Approximate values from a learned model for known or invented materials.

Ca5Zn24 in I-43m, No. 217, neutral zinc monovacancy (V_Zn), Zn-rich; ML-r²SCAN; unrelaxed defect formation energy 0.98 eV
Al6IrPt in I4/mmm, No. 139; ML-r²SCAN; bandwidth of hyperbolic dispersion 0.000 eV